Surrogate-model predictions for materials that may not exist (not simulated directly).

[ML-r2SCAN+rVV10] Rb2SeI4Cl2 in C2/m: cohesive energy = 2.42 eV/atom
[ML-r2SCAN+rVV10] Ba5 Ga3 Se8 in R-3m: cohesive energy = 4.31 eV/atom
[ML-r²SCAN] MnNbVSi3B3 in C222: cohesive energy = 5.65 eV/atom
[ML-r2SCAN+rVV10] Ca1 Sn1 Sr1 Te3 in Pnma: cohesive energy = 3.88 eV/atom